Surrogate-model predictions

compound; method; remark; work of separation [J/m2]
La10Si8O3(10-10)/V3B2(100); ML-r²SCAN+rVV10; -; 3.4
dihafnium sulfide (10-12)/tantalum phosphide (001); ML-r²SCAN+rVV10; -; 4.7
Fd-3m LuRh2(110) on Im-3m W(110); ML-r²SCAN+rVV10; -; 4.8
HfSiS(001)/copper monotelluride (001); ML-r²SCAN+rVV10; -; 0.3
terbium monotelluride (100)/zirconium diboride (10-11); ML-r²SCAN+rVV10; -; 1.4
P63/mmc Pm(0001) on I4/m CsAgO(110); ML-r²SCAN+rVV10; this method failed a lab check: work of separation; 1.8
I4/mmm TiAl3(112) on Fm-3m Cu(111); ML-r²SCAN+rVV10; -; 3.2
bismuth oxyfluoride (001)/zirconium disulfide (0001); ML-r²SCAN+rVV10; -; 0.3